Task: estimate the ML-r2SCAN+rVV10 result for monoclinic Bi₂S₃ in P2₁/c (at 300 K).
Answer: phonon thermal conductivity of the isotopically pure crystal 1.23 W m⁻¹ K⁻¹

Task: estimate the ML-r²SCAN result for monoclinic Hf₃PbO₇ in P2₁/m (at 300 K).
Answer: phonon thermal conductivity of the isotopically pure crystal 2.72 W m⁻¹ K⁻¹

Task: estimate the ML-r²SCAN result for cubic In₂SrO₄ in Fd3̄m (temperature: 300).
Answer: lattice contribution to the thermal conductivity at room temperature (directional average, single isotope per element, r2SCAN + BTE) 9.6 W m⁻¹ K⁻¹

Q: What does ML-r2SCAN+rVV10 give for cubic AlSiAsP in F4̄3m?
A: The lattice contribution to the thermal conductivity at room temperature (directional average, single isotope per element, r2SCAN + BTE) is 56 W m⁻¹ K⁻¹.

Q: What does ML-r²SCAN give for Fr4K6Ge5H30O30 in I4mm (at 300 K)?
A: The phonon thermal conductivity of the isotopically pure crystal is 0.82 W m⁻¹ K⁻¹.

Task: estimate the ML-r²SCAN result for monoclinic YNaKF₅ in P2₁/c (at 300 K).
Answer: phonon thermal conductivity of the isotopically pure crystal 1.89 W m⁻¹ K⁻¹

Q: What does ML-r2SCAN+rVV10 give for triclinic Sb₂S₃ in P1̄ (at 300 K)?
A: The phonon thermal conductivity of the isotopically pure crystal is 0.98 W m⁻¹ K⁻¹.

Task: estimate the ML-r²SCAN result for rhombohedral UAgPSe in R3m (at 300 K).
Answer: phonon thermal conductivity of the isotopically pure crystal 1.66 W m⁻¹ K⁻¹

Q: What does ML-r²SCAN give for orthorhombic Sc₂RaO₄ in Imma (at 300 K)?
A: The phonon thermal conductivity of the isotopically pure crystal is 4.2 W m⁻¹ K⁻¹.

Task: estimate the ML-r²SCAN result for cubic Hf₃SrO₄F₆ in Fm3̄m (at 300 K).
Answer: phonon thermal conductivity of the isotopically pure crystal 3.20 W m⁻¹ K⁻¹

Task: estimate the ML-r²SCAN result for trigonal IrGaBiO₆ in P3̄1c (at 300 K).
Answer: phonon thermal conductivity of the isotopically pure crystal 3.06 W m⁻¹ K⁻¹

Task: estimate the ML-r²SCAN result for triclinic RuTiSrO₅ in P1 (at 300 K).
Answer: phonon thermal conductivity of the isotopically pure crystal 4.3 W m⁻¹ K⁻¹

Task: estimate the ML-r2SCAN+rVV10 result for triclinic SrGeSeS₂ in P1̄ (at 300 K).
Answer: phonon thermal conductivity of the isotopically pure crystal 0.85 W m⁻¹ K⁻¹

Task: estimate the ML-r²SCAN result for C2H3BF4LiN in P21/c.
Answer: lattice contribution to the thermal conductivity at room temperature (directional average, single isotope per element, r2SCAN + BTE) 1.15 W m⁻¹ K⁻¹

Task: estimate the ML-r²SCAN result for Al6Ge3S5O10 in P43.
Answer: lattice contribution to the thermal conductivity at room temperature (directional average, single isotope per element, r2SCAN + BTE) 13.8 W m⁻¹ K⁻¹

Q: What does ML-r²SCAN give for rhombohedral Tl₂Sr₃S₆ in R3 (at 300 K)?
A: The phonon thermal conductivity of the isotopically pure crystal is 0.69 W m⁻¹ K⁻¹.

Q: What does ML-r2SCAN+U give for Sc2WO6 in R3 (at 300 K)?
A: The phonon thermal conductivity of the isotopically pure crystal is 6.4 W m⁻¹ K⁻¹.

Task: estimate the ML-r²SCAN result for rhombohedral Sr₆YAlB₆O₁₈ in R3̄ (at 300 K).
Answer: phonon thermal conductivity of the isotopically pure crystal 2.41 W m⁻¹ K⁻¹

Task: estimate the ML-r²SCAN result for rhombohedral BiCdS₂Cl in R3 (at 300 K).
Answer: phonon thermal conductivity of the isotopically pure crystal 1.00 W m⁻¹ K⁻¹

Q: What does ML-r2SCAN+U give for rhombohedral CrAlLa₂O₆ in R3̄ (at 300 K)?
A: The phonon thermal conductivity of the isotopically pure crystal is 4.5 W m⁻¹ K⁻¹.

Q: What does ML-r²SCAN give for cubic ordered Mg₀.₈Cd₀.₂Se in F4̄3m?
A: The lattice contribution to the thermal conductivity at room temperature (directional average, single isotope per element, r2SCAN + BTE) is 10.8 W m⁻¹ K⁻¹.

Task: estimate the ML-r²SCAN result for tetragonal BeGeN₂ in P4₁2₁2 (at 300 K).
Answer: phonon thermal conductivity of the isotopically pure crystal 60 W m⁻¹ K⁻¹

Q: What does ML-r2SCAN+rVV10 give for cubic GeSe in P2₁3 (at 300 K)?
A: The phonon thermal conductivity of the isotopically pure crystal is 2.64 W m⁻¹ K⁻¹.

Task: estimate the ML-r2SCAN+rVV10 result for orthorhombic Ba₃SiO in Pnma (at 300 K).
Answer: phonon thermal conductivity of the isotopically pure crystal 1.45 W m⁻¹ K⁻¹